{"compound": "amorphous CoZrAlFe (atomic ratio Co:Zr:Al:Fe = 75:10:10:5)", "method": "ML-r²SCAN", "remark": "a learned potential made the glass", "formation energy [eV/atom]": -0.04}
{"compound": "amorphous Hf88La9Ta3 oxide", "method": "ML-r2SCAN+rVV10", "remark": "a learned potential made the glass", "formation energy [eV/atom]": -3.74}